{"compound": "orthorhombic CdAlAsSe", "space_group": "Pca21", "method": "ML-DFT (r2SCAN)", "ε_∞ (r2SCAN)": 7.27}
{"compound": "monoclinic FeMoF6", "space_group": "P2/m", "method": "ML-hybrid DFT (HSE06)", "electronic contribution to the dielectric constant": 2.75}
{"compound": "K3RaPb2N3F18", "space_group": "P-3", "method": "ML-hybrid DFT (HSE06)", "electronic contribution to the dielectric constant": 2.20}
{"compound": "hexagonal Rb6InTe4Cl", "space_group": "P63mc", "method": "ML-r2SCAN and r2SCAN+rVV10", "electronic contribution to the dielectric constant": 3.80}
{"compound": "monoclinic LaYTa6N12", "space_group": "Cm", "method": "ML-DFT (r2SCAN)", "ε_∞ (r2SCAN)": 10.2}
{"compound": "trigonal K3ErV2O8", "space_group": "P-3m1", "method": "ML-hybrid DFT (HSE06)", "electronic contribution to the dielectric constant": 3.03}
{"compound": "orthorhombic NaCuSe2", "space_group": "Pnnm", "method": "ML-hybrid DFT (HSE06)", "electronic contribution to the dielectric constant": 9.2}
{"compound": "monoclinic MnBrO4·H2O", "space_group": "C2/c", "method": "ML-hybrid DFT (HSE06)", "electronic contribution to the dielectric constant": 3.24}
{"compound": "Ba2SmCuO6", "space_group": "Fm-3m", "method": "ML-hybrid DFT (HSE06)", "electronic contribution to the dielectric constant": 6.24}
{"compound": "monoclinic La2Gd4O9", "space_group": "C2", "method": "ML-hybrid DFT (HSE06)", "electronic contribution to the dielectric constant": 3.78}
{"compound": "orthorhombic BeSeO4·4H2O", "space_group": "Cmce", "method": "ML-DFT (r2SCAN)", "ε_∞ (r2SCAN)": 2.38}
{"compound": "monoclinic Gd6Mg6Sn6WO29", "space_group": "P21", "method": "ML-hybrid DFT (HSE06)", "electronic contribution to the dielectric constant": 3.94}
{"compound": "orthorhombic TaNbO5", "space_group": "Pnma", "method": "ML-hybrid DFT (HSE06)", "electronic contribution to the dielectric constant": 3.75}
{"compound": "monoclinic Hg3As4O8", "space_group": "P2/c", "method": "ML-r2SCAN+rVV10 and HSE06", "electronic contribution to the dielectric constant": 4.34}
{"compound": "monoclinic Ca2SiSe2S2", "space_group": "P21/m", "method": "ML-hybrid DFT (HSE06)", "electronic contribution to the dielectric constant": 5.05}
{"compound": "tetragonal CsRbGa3", "space_group": "I4/mmm", "method": "ML-r2SCAN0", "electronic contribution to the dielectric constant": 11.8}
{"compound": "Li2YScCTe2", "space_group": "R3m", "method": "ML-DFT (r2SCAN)", "electronic contribution to the dielectric constant": 11.1}
{"compound": "orthorhombic InGaSe2S", "space_group": "Cmc21", "method": "ML-DFT (r2SCAN)", "ε_∞ (r2SCAN)": 6.86}
{"compound": "monoclinic Nb3TeIBr3Cl3", "space_group": "Cm", "method": "ML-DFT (r2SCAN)", "ε_∞ (r2SCAN)": 6.40}
{"compound": "monoclinic BT2 (BaTi2O5)", "space_group": "C2/m", "method": "ML-DFT (r2SCAN)", "electronic contribution to the dielectric constant": 5.04}
{"compound": "monoclinic CoMnP2O7", "space_group": "C2", "method": "ML-hybrid DFT (HSE06)", "electronic contribution to the dielectric constant": 3.03}
{"compound": "BiVO4", "space_group": "C2/m", "method": "ML-hybrid DFT (HSE06)", "electronic contribution to the dielectric constant": 4.60}
{"compound": "triclinic La6Ga2FeSb3O21", "space_group": "P-1", "method": "ML-HSE06, on the structure from r2SCAN", "electronic contribution to the dielectric constant": 4.36}
{"compound": "monoclinic Hg2P3F", "space_group": "C2/c", "method": "ML-DFT (r2SCAN)", "electronic contribution to the dielectric constant": 9.7}
{"compound": "rhombohedral RbVP2S7", "space_group": "R-3c", "method": "ML-r2SCAN and r2SCAN+rVV10", "electronic contribution to the dielectric constant": 5.04}
{"compound": "monoclinic MgZnBe2Te4", "space_group": "P21", "method": "ML-r2SCAN and r2SCAN+rVV10", "electronic contribution to the dielectric constant": 6.60}
{"compound": "tetragonal indium orthophosphate (InPO4)", "space_group": "P42/mnm", "method": "ML-DFT (r2SCAN)", "ε_∞ (r2SCAN)": 3.08}
{"compound": "rhombohedral Zn6SbBrO12", "space_group": "R-3", "method": "ML-hybrid DFT (HSE06)", "electronic contribution to the dielectric constant": 4.20}
{"compound": "triclinic Hf7Re(P2O7)8", "space_group": "P1", "method": "ML-DFT (r2SCAN)", "electronic contribution to the dielectric constant": 2.78}
{"compound": "rhombohedral Y3CrO6", "space_group": "R-3", "method": "ML-r2SCAN+U and HSE06", "electronic contribution to the dielectric constant": 3.81}
{"compound": "Zn2V2O7", "space_group": "P21/c", "method": "ML-DFT (r2SCAN)", "ε_∞ (r2SCAN)": 4.40}
{"compound": "rhombohedral germanium disulphide (GeS2)", "space_group": "R3", "method": "ML-DFT (r2SCAN)", "ε_∞ (r2SCAN)": 4.84}